## Ge/In0.3125Al0.6875P on Al0.125Ga0.875As(001)
ML-HSE06 + spin-orbit coupling results
remark: this method failed a lab check
conduction-band offset (In₀.₃₁₂₅Al₀.₆₈₇₅P minus Ge): -0.07 eV

## interface of ZnS₁₋ₓTeₓ (x = 0.8125) with In₀.₁₈₇₅Ga₀.₈₁₂₅As₀.₃₇₅Sb₀.₆₂₅ grown on InP(110)
ML-HSE06 + spin-orbit coupling results
remark: this method failed a lab check
conduction-band offset (In₀.₁₈₇₅Ga₀.₈₁₂₅As₀.₃₇₅Sb₀.₆₂₅ minus ZnS₀.₁₈₇₅Te₀.₈₁₂₅): -0.58 eV

## interface of Si₀.₆₈₇₅Ge₀.₁₈₇₅Sn₀.₁₂₅ with Si₁₋ₓGeₓ (x = 0.15625) grown on Si₀.₇₅Ge₀.₂₅(110)
ML-HSE06 + spin-orbit coupling results
remark: this method failed a lab check
conduction-band offset (Si₀.₈₄₃₇₅Ge₀.₁₅₆₂₅ minus Si₀.₆₈₇₅Ge₀.₁₈₇₅Sn₀.₁₂₅): 0.13 eV

## interface of Si₀.₅Ge₀.₄₃₇₅Sn₀.₀₆₂₅ with Si₁₋ₓGeₓ (x = 0.21875) grown on Si(001)
ML-HSE06 + spin-orbit coupling results
remark: this method failed a lab check
conduction-band offset (Si₀.₇₈₁₂₅Ge₀.₂₁₈₇₅ minus Si₀.₅Ge₀.₄₃₇₅Sn₀.₀₆₂₅): -0.07 eV

## interface of In₀.₁₈₇₅Al₀.₆₈₇₅Ga₀.₁₂₅N with AlₓGa₁₋ₓN (x = 0.8125) grown on Al₀.₅Ga₀.₅N(101̄0)
ML-HSE06 + spin-orbit coupling results
remark: this method failed a lab check
conduction-band offset (Al₀.₈₁₂₅Ga₀.₁₈₇₅N minus In₀.₁₈₇₅Al₀.₆₈₇₅Ga₀.₁₂₅N): 0.79 eV

## AlP/In0.375Al0.3125Ga0.3125P on GaAs(001)
ML-HSE06 + spin-orbit coupling results
remark: this method failed a lab check
conduction-band offset (In₀.₃₇₅Al₀.₃₁₂₅Ga₀.₃₁₂₅P minus AlP): 0.49 eV

## interface of Si₁₋ₓGeₓ (x = 0.59375) with Si₁₋ₓGeₓ (x = 0.21875) grown on Si₀.₉₀₆₂₅Ge₀.₀₉₃₇₅(001)
ML-HSE06 + spin-orbit coupling results
remark: this method failed a lab check
conduction-band offset (Si₀.₇₈₁₂₅Ge₀.₂₁₈₇₅ minus Si₀.₄₀₆₂₅Ge₀.₅₉₃₇₅): -0.14 eV

## In0.1875Al0.8125P/Hg0.3125Cd0.0625Mg0.625S0.3125Se0.6875 on GaAs(001)
ML-HSE06 + spin-orbit coupling results
remark: this method failed a lab check
conduction-band offset (Hg₀.₃₁₂₅Cd₀.₀₆₂₅Mg₀.₆₂₅S₀.₃₁₂₅Se₀.₆₈₇₅ minus In₀.₁₈₇₅Al₀.₈₁₂₅P): -0.43 eV

## interface of AlₓGa₁₋ₓP (x = 0.9375) with In₀.₂₅Ga₀.₇₅As₀.₈₁₂₅P₀.₁₈₇₅ grown on GaAs(001)
ML-HSE06 + spin-orbit coupling results
remark: this method failed a lab check
conduction-band offset (In₀.₂₅Ga₀.₇₅As₀.₈₁₂₅P₀.₁₈₇₅ minus Al₀.₉₃₇₅Ga₀.₀₆₂₅P): 0.17 eV

## AlAs0.6875P0.3125/ZnSe0.9375Te0.0625 on Ge(110)
ML-HSE06 + spin-orbit coupling results
remark: this method failed a lab check
conduction-band offset (ZnSe₀.₉₃₇₅Te₀.₀₆₂₅ minus AlAs₀.₆₈₇₅P₀.₃₁₂₅): -0.06 eV

## interface of InₓAl₁₋ₓAs (x = 0.8125) with CdSe₁₋ₓTeₓ (x = 0.1875) grown on GaSb(110)
ML-HSE06 + spin-orbit coupling results
remark: this method failed a lab check
conduction-band offset (CdSe₀.₈₁₂₅Te₀.₁₈₇₅ minus In₀.₈₁₂₅Al₀.₁₈₇₅As): 0.23 eV

## interface of Hg₀.₅₆₂₅Zn₀.₃₁₂₅Mg₀.₁₂₅Se with InₓAl₁₋ₓAs (x = 0.6875) grown on InP(001)
ML-HSE06 + spin-orbit coupling results
remark: this method failed a lab check
conduction-band offset (In₀.₆₈₇₅Al₀.₃₁₂₅As minus Hg₀.₅₆₂₅Zn₀.₃₁₂₅Mg₀.₁₂₅Se): 0.61 eV

## interface of InAs with In₀.₆₂₅Al₀.₃₇₅As₀.₉₃₇₅P₀.₀₆₂₅ grown on In₀.₈₇₅Al₀.₁₂₅As(001)
ML-HSE06 + spin-orbit coupling results
remark: this method failed a lab check
conduction-band offset (In₀.₆₂₅Al₀.₃₇₅As₀.₉₃₇₅P₀.₀₆₂₅ minus InAs): 0.51 eV

## interface of In₀.₁₂₅Al₀.₃₁₂₅Ga₀.₅₆₂₅As with AlAs₀.₁₂₅P₀.₆₈₇₅Sb₀.₁₈₇₅ grown on GaAs(110)
ML-HSE06 + spin-orbit coupling results
remark: this method failed a lab check
conduction-band offset (AlAs₀.₁₂₅P₀.₆₈₇₅Sb₀.₁₈₇₅ minus In₀.₁₂₅Al₀.₃₁₂₅Ga₀.₅₆₂₅As): -0.28 eV

## interface of In₀.₃₁₂₅Al₀.₅Ga₀.₁₈₇₅As with InₓAl₁₋ₓAs (x = 0.625) grown on Cd₀.₃₇₅Mg₀.₆₂₅Se(001)
ML-HSE06 + spin-orbit coupling results
remark: this method failed a lab check
conduction-band offset (In₀.₆₂₅Al₀.₃₇₅As minus In₀.₃₁₂₅Al₀.₅Ga₀.₁₈₇₅As): -0.18 eV

## interface of Al₀.₁₈₇₅Ga₀.₈₁₂₅As₀.₂₅Sb₀.₇₅ with InₓAl₁₋ₓAs (x = 0.4375) grown on InP(110)
ML-HSE06 + spin-orbit coupling results
remark: this method failed a lab check
conduction-band offset (In₀.₄₃₇₅Al₀.₅₆₂₅As minus Al₀.₁₈₇₅Ga₀.₈₁₂₅As₀.₂₅Sb₀.₇₅): -0.23 eV